Surrogate-model predictions

Fm-3m ZrB12(110) on R-3c TeO3(01-12) by estimated r2SCAN+rVV10 (remark: this method failed a lab check: work of separation) => work of separation 5 J/m²
KPrO2(10-14) covered by V2AlC(0001) by estimated r2SCAN+rVV10 (remark: this method failed a lab check: work of separation) => work of separation 1 J/m²
SnO2(110) covered by CoAl(110) by estimated r2SCAN+rVV10 (remark: this method failed a lab check: a work of adhesion's change between two substrates) => work of separation 2.1 J/m²
BeSe(100) covered by Ni2Si(100) by estimated r2SCAN+rVV10 (remark: this method failed a lab check: work of separation) => work of separation 1.9 J/m²
Pm-3m HoHg(110) on P-3c1 Mg4Nb2O9(0001) by estimated r2SCAN+rVV10 (remark: this method failed a lab check: work of separation) => work of separation 1.5 J/m²
FeNi(100) covered by Ni3Si(111) by estimated r2SCAN+rVV10 => work of separation 4 J/m²
CaHCl(001) covered by LaCd(110) by estimated r2SCAN+rVV10 (remark: this method failed a lab check: work of separation) => work of separation 0.5 J/m²
Cmc21 ZrGeTe4(010) on Pm-3m KMgH3(110) by estimated r2SCAN+rVV10 => work of separation 0.5 J/m²
LaSe(100) covered by Ni3Se2(10-11) by estimated r2SCAN+rVV10 => work of separation 1.7 J/m²
Cu3TaSe4(110) covered by Li2S(110) by estimated r2SCAN+rVV10 => work of separation 0.8 J/m²
CuInTe2(110) covered by Cu(110) by estimated r2SCAN+rVV10 (remark: this method failed a lab check: work of separation) => work of separation 1.7 J/m²
Pnma GaO2H(100) on Cmc21 Al4CO4(010) by estimated r2SCAN+rVV10 => work of separation 1.1 J/m²
P4/nmm TaMoN(001) on P6/mmm CoSn(10-10) by estimated r2SCAN+rVV10 => work of separation 1.9 J/m²
CaGa2As2(11-20) covered by NiB(110) by estimated r2SCAN+rVV10 (remark: this method failed a lab check: work of separation) => work of separation 2 J/m²
CdP2(100) covered by DyH2(111) by estimated r2SCAN+rVV10 (remark: this method failed a lab check: work of separation) => work of separation 1.1 J/m²
ZnGa2O4(100) covered by FeNi3(111) by estimated r2SCAN+rVV10 (remark: this method failed a lab check: work of separation) => work of separation 2.2 J/m²